crystal, symmetry, system, theory, remark, result
orthorhombic Sn2AgAl5Sr3Ba4, Cmmm, -, ML-r²SCAN, -, reflectivity at 650 nm 47.9 %
monoclinic Bi2Sr4SbAs, P2/m, -, ML-r2SCAN+rVV10, -, K/G 1.71
tetragonal ordered MgTe0.5Se0.5, I-42d, -, ML-r2SCAN+rVV10 and r2SCAN, -, electron Fröhlich coupling constant 0.61
rhombohedral SnInTe3 (tin indium telluride), R-3, "neutral vacant tellurium site, Te-rich", ML-r2SCAN+rVV10, -, formation energy before relaxation 1.76 eV
trigonal Sr6VTi5O18 (strontium vanadium titanium oxide), P3m1, -, ML-r²SCAN, -, modulus of elasticity 255 GPa
tetragonal Sr8CaPdAu3 intermetallic, I4/mmm, -, ML-r²SCAN, -, C13 17 GPa
CsZn3F8, Cm, -, ML-r²SCAN, -, K/G 2.38
Fm-3m TaN(100) on R-3c Fe2O3(0001), -, -, ML-r2SCAN+rVV10 with HSE06 band edges, this method failed a lab check, hole injection barrier 2.49 eV
YN, P63mc, -, ML-r²SCAN, -, electronic polarisability 5.33 Å³ per formula unit
tetragonal TiNi2Si2 (titanium nickel silicide), I4/mmm, -, ML-r²SCAN, -, mean atomic volume 12.7 Å3/atom
rhombohedral Nd2Li3Ge (neodymium lithium germanide), R-3m, -, ML-r²SCAN, -, plasma frequency along the direction where it is lowest 2.40 eV
tetragonal In3Al2Sb2P3, I-42d, -, ML-r²SCAN, -, magnitude of d_h 0.13 pC/N